These calculated values have been blurred a little, so none is exact.

The approximate HSE06 prediction for the binding energy (energy released on pairing) for F(O)¹⁺ + Ti(Zr)⁰ ⇌ (F(O)–Ti(Zr))¹⁺ of the F(O)-Ti(Zr) associate in monoclinic ZrO2 is about 0.44 eV.
The binding energy (energy released on pairing) for Fermi level in the middle of the gap for the Ge(Si)-Sn(Si) associate in alpha-quartz SiO2, according to approximate HSE06, is -0.09 eV.
In the case of the Nb(Hf)-O(i) associate in baddeleyite-type HfO2 (remark: the host may rearrange around Nb_Hf–O_i(-3)), the binding energy (energy released on pairing) for Nb(Hf)¹⁻ + O(i)²⁻ ⇌ (Nb(Hf)–O(i))³⁻ from approximate HSE06 is 0.07 eV.
For the F(O)-Si(Sc) associate in cubic Sc2O3 (Ia-3, cubic), the binding energy (energy released on pairing) for F(O)¹⁺ + Si(Sc)¹⁺ ⇌ (F(O)–Si(Sc))²⁺ at the approximate r2SCAN level of theory is about -0.01 eV.
According to approximate HSE06, the binding energy (energy released on pairing) for Fermi level in the middle of the gap for Y on Sn's site next to Y on Sn's site in alpha-SnO (P4/nmm) equals 0.19 eV.
Approximate HSE06 puts the binding energy (energy released on pairing) for v(In)⁰ + F(i)⁰ ⇌ (v(In)–F(i))⁰ for the v(In)-F(i) associate in bixbyite In2O3 (Ia-3, cubic) (remark: v_In–F_i(0) can rearrange into a lower defect; the host may rearrange around v_In–F_i(0); v_In–F_i can rearrange into a lower defect; F_i can rearrange into a lower defect) at about 0.9 eV.
We consider the Mo(In)-Si(In) associate in bixbyite In2O3, for which the approximate HSE06 binding energy (energy released on pairing) for Fermi level at the host's own trapped hole's level is -0.4 eV.
In approximate PBE0, the binding energy (energy released on pairing) for F(O)¹⁺ + v(Be)¹⁺ ⇌ (F(O)–v(Be))²⁺ associated with the F(O)-v(Be) associate in wurtzite BeO (P63mc, hexagonal) is about 0.54 eV.
Result for the Te(As)-v(As) associate in B3 AlAs (remark: Te_As–v_As can rearrange into a lower defect), approximate HSE06 level, binding energy (energy released on pairing) for Fermi level at the valence band maximum: -0.55 eV.
